Estimated by a model fitted to DFT

ML-HSE06 gives the P_Hf-F_i pair in monoclinic HfO2 a binding energy (positive if they attract) (P_Hf(+1) + F_i(0) → P_Hf–F_i(+1)) of 0.58 eV.